Approximate values from a learned model for materials that may not exist (not simulated directly).

ML-r2SCAN + spin-orbit coupling run on Cl3IRb4 [#65] finished: CB spin-splitting coefficient α = 0.0000 eV Å
ML-r2SCAN + spin-orbit coupling run on Ag2CaO2(SeO3)2 [P21/c] finished: CB spin-splitting coefficient α = 0.0000 eV Å
ML-r2SCAN + spin-orbit coupling run on Si7Se12S2 [I-4] finished: CB spin-splitting coefficient α = 0.0669 eV Å
ML-r2SCAN + spin-orbit coupling run on K2O4SiZn [#14] finished: CB spin-splitting coefficient α = 0.0000 eV Å
ML-r2SCAN + spin-orbit coupling run on rubidium sodium thorium telluride RbNaThTe3 [#63] finished: CB spin-splitting coefficient α = 0.0000 eV Å
ML-r2SCAN + spin-orbit coupling run on calcium cerium thorium phosphide Ca2CeThP4 [#10] finished: CB spin-splitting coefficient α = 0.0000 eV Å
ML-r2SCAN + spin-orbit coupling run on V2Ga2Te7Pt [P1] finished: CB spin-splitting coefficient α = 0.4010 eV Å
ML-r2SCAN + spin-orbit coupling run on CaMgAsI [I-4] finished: CB spin-splitting coefficient α = 0.0695 eV Å
ML-r2SCAN + spin-orbit coupling run on BaFInS [#67] finished: CB spin-splitting coefficient α = 0.0000 eV Å
ML-r2SCAN + spin-orbit coupling run on Li5ScO4 [P2/m] finished: CB spin-splitting coefficient α = 0.0000 eV Å
ML-r2SCAN + spin-orbit coupling run on LaAg2PtIBr7 [R-3] finished: CB spin-splitting coefficient α = 0.0000 eV Å
ML-r2SCAN + spin-orbit coupling run on strontium tin oxide Sr2SnO4 [#55] finished: CB spin-splitting coefficient α = 0.0000 eV Å
ML-r2SCAN + spin-orbit coupling run on potassium thallium protactinium telluride KTl2PaTe4 [#10] finished: CB spin-splitting coefficient α = 0.0000 eV Å
ML-r2SCAN + spin-orbit coupling run on barium lead hafnium oxide Ba4PbHf3O12 [#229] finished: CB spin-splitting coefficient α = 0.0000 eV Å
ML-r2SCAN + spin-orbit coupling run on CaPbI4 [C2/m] finished: CB spin-splitting coefficient α = 0.0000 eV Å
ML-r2SCAN + spin-orbit coupling run on potassium zinc chloride K2ZnCl4 [#60] finished: CB spin-splitting coefficient α = 0.0000 eV Å
ML-r2SCAN + spin-orbit coupling run on copper cadmium bromide Cu2Cd3Br8 [#12] finished: CB spin-splitting coefficient α = 0.0000 eV Å
ML-r2SCAN + spin-orbit coupling run on Ca5Si2P6 [Pbam] finished: CB spin-splitting coefficient α = 0.0000 eV Å
ML-r2SCAN + spin-orbit coupling run on Al8Cd3O21Si3 [#124] finished: CB spin-splitting coefficient α = 0.0000 eV Å
ML-r2SCAN + spin-orbit coupling run on barium strontium lanthanum sulfide Ba3SrLa6S13 [#65] finished: CB spin-splitting coefficient α = 0.0000 eV Å
ML-r2SCAN + spin-orbit coupling run on C6H12N2O5S [#2] finished: CB spin-splitting coefficient α = 0.0000 eV Å
ML-r2SCAN + spin-orbit coupling run on BMoNdO6 [#14] finished: CB spin-splitting coefficient α = 0.0000 eV Å
ML-r2SCAN + spin-orbit coupling run on Cl12IIn6Mn2 [#36] finished: CB spin-splitting coefficient α = 0.1676 eV Å
ML-r2SCAN + spin-orbit coupling run on Be2GeLi4O8Si [#12] finished: CB spin-splitting coefficient α = 0.0000 eV Å